Surrogate-model predictions

{"compound": "β-Ga2O3", "space_group": "C2/m", "system": "Ge on Ga's site next to Si on O's site", "method": "ML-HSE06", "remark": "shallow levels aren't counted", "thermodynamic +5/+3 level above the valence band [eV]": 1.9}
{"compound": "baddeleyite-type HfO2", "system": "complex of B substituting for Hf and the O vacancy", "method": "ML-estimated HSE06", "remark": "shallow levels aren't counted", "position of the -1/-2 level above the VBM [eV]": 5.06}
{"compound": "litharge-type SnO", "system": "strontium at a tin site beside a phosphorus atom occupying an oxygen site", "method": "ML-estimated HSE06", "remark": "shallow levels aren't counted", "+1/0 thermodynamic level (from VBM) [eV]": 0.25}
{"compound": "sapphire (Al2O3)", "system": "first-neighbour pair formed by Ca occupying one Al site and P on the O sublattice", "method": "surrogate HSE06", "remark": "shallow levels aren't counted", "location of ε(+3/+2) above the valence band edge [eV]": 1.6}
{"compound": "zinc-blende CdTe", "system": "Nb on Cd's site next to interstitial H", "method": "estimated HSE06", "remark": "shallow levels aren't counted", "transition level above valence band (+2/0) [eV]": 0.92}
{"compound": "HfZrO4", "space_group": "Pc", "system": "P_Zr-Cu_i complex, an ordered alloy", "method": "surrogate HSE06", "remark": "shallow levels aren't counted", "+4/+3 level, VBM-referenced [eV]": 0.45}
{"compound": "Si2N2O", "space_group": "Cmc21", "system": "nearest-neighbour pair of the O-on-N substitution and substitutional Te on the N site", "method": "estimated HSE06", "remark": "shallow levels aren't counted", "ε(+2/0) above the valence band maximum [eV]": 3.47}
{"compound": "monoclinic ZrO2", "space_group": "P21/c", "system": "nearest-neighbor pair of a nickel atom at an interstitial site and a fluorine interstitial", "method": "ML-HSE06", "remark": "shallow levels aren't counted", "+2/+1 thermodynamic level (from VBM) [eV]": 1.1}
{"compound": "zircon, ZrSiO4", "system": "B_Si-Ti_Si pair", "method": "ML-predicted HSE06", "remark": "shallow levels aren't counted", "transition level above valence band (+1/0) [eV]": 0.61}
{"compound": "α-quartz SiO₂", "space_group": "P3₂21", "system": "defect pair of a Hf-for-Si substitution and an interstitial vanadium atom", "method": "estimated hybrid DFT (HSE06)", "remark": "shallow levels aren't counted", "acceptor ionization energy (0/-1) [eV]": 6.43}
{"compound": "C-type Sc2O3", "system": "Se_O substitutional defect paired with interstitial N at nearest-neighbour distance", "method": "estimated HSE06", "remark": "shallow levels aren't counted", "+2/+1 level, VBM-referenced [eV]": 1.82}
{"compound": "4H-SiC", "system": "Ga atom occupying a C site paired with substitutional P on the C sublattice", "method": "ML-HSE06", "remark": "shallow levels aren't counted", "transition level above valence band (+2/+1) [eV]": 0.31}